Machine-learning estimates, not calculations

Within surrogate HSE06, a complex of Si at a C site and an extra, interstitial Fe atom in 4H-SiC is found to have a binding energy in the neutral charge state of 0.35 eV.
Within estimated HSE06, one Y atom in place of a host Ga atom immediately neighbouring substitutional S on the N site in wurtzite GaN is found to have a neutral-state association energy of -0.15 eV.
An extra C atom between lattice sites immediately neighbouring S substituting for O in orthorhombic Si2N2O was studied in ML-predicted HSE06, where its binding energy (positive if they attract) (Fermi level at mid-gap) equals 0.72 eV.
Within ML-estimated HSE06, one Ag atom in place of a host Zn atom and W substituting for Zn on neighbouring sites in zinc-blende ZnS is found to have a complex binding energy with E_F at mid-gap of 0.8 eV.